ML-DFT-r2SCAN gives hexagonal Sc2PtAl3 (P63/mmc) a CIELAB lightness L* of 77.8.

ML-DFT-r2SCAN gives W2MoN3 (P4/mmm) a CIELAB lightness L* of 80.0.

ML-DFT-r2SCAN gives MnCo2Ni3Pt2 (P4mm) a CIELAB lightness L* of 83.6.

ML-DFT-r2SCAN gives orthorhombic WNi3Pd2 (Cmmm) a CIELAB lightness L* of 85.1.

ML-DFT-r2SCAN gives tetragonal Hf5Au3 (I4/mcm) a CIELAB lightness L* of 77.6.

ML-DFT-r2SCAN predicts that rhombohedral Ba3La2NiAg4Bi4 (R-3m) has a CIELAB lightness L* of 72.9.

ML-DFT-r2SCAN predicts that monoclinic MgAl5 (C2/m) has a CIELAB lightness L* of 95.9.

ML-DFT-r2SCAN gives cubic InPdS (P213) a CIELAB lightness L* of 69.3.